ML-r2SCAN meta-GGA predicts that ScPdSi (Pnma) has a resistivity at 300 K of 49 μΩ cm.